Estimates, from a fitted model

Columns: ML-estimated linear thermal expansion coefficient [10⁻⁶/K]; ML-estimated formation enthalpy [eV/at.]; ML-estimated coefficient of thermal conductivity [W/(m K)]; ML-estimated Debye temperature θ_D [kelvins]
K2Mg2TeO6 = 16 -2.22 2.69 460
LaN2 = 13 -1.05 10.1 390
In5.6Ga2.4S8.1 = 14 -0.72 2.13 220
cubic TiHfF7 [Pm-3m, #221] = 0.2 -3.77 3.07 360
Eu0.92Sr0.08 = 31 -0.08 1.02 120
orthorhombic NaMgVO4 [Cmcm, #63] = 13 -2.63 3.78 550
KEu(SO4)2 = 15 -2.25 3.21 340
In2Cl = 25 -0.61 5.5 150
Ta2O3 = 5.8 -2.59 7.1 390
TiAl0.65O0.35 = 10 -1.30 5.5 590
Ru5P2 = 9 -0.39 5.9 360
rhombohedral MgGa2GeSe6 [R3, #146] = 10 -0.80 1.15 230
Ba2CuN2 = 17 -0.56 1.78 230
Al0.03In0.97N = 4.2 -0.12 45.8 390
LaGaN2 = 9 -1.14 5.8 420
LuCoGa5O10 = 7.7 -2.39 3.87 500
Sr3N2 = 16 -0.70 2.41 290
Ta3La7O18 = 9 -3.66 1.83 400
LaCr2 = 9 0.15 5.3 210
Ru3Ge0.8P0.2 = 9 -0.14 7.9 360
Ba3Al4Cl2O16 = 19 -2.38 1.88 360
NaSi2BiS6 = 15 -0.76 0.87 250
Ca3Ta4O13 = 7.5 -3.27 2.49 470
WAs = 8 -0.11 10.8 370
BaGa5Ag3SnO12 = 8 -1.85 1.57 330
cubic ScC6 [Pm-3m, #221] = 6.4 0.05 60 700
SbN = 11 0.20 12.1 300
Ba2NdTaO6 = 7.2 -3.42 1.98 360
Mg4P3 = 11 -0.81 4.98 440
Y2Pt2O5 = 8 -2.41 5.6 360
NdInS3 = 13 -1.55 1.14 280
RbSrCl3 = 31 -2.63 1.29 200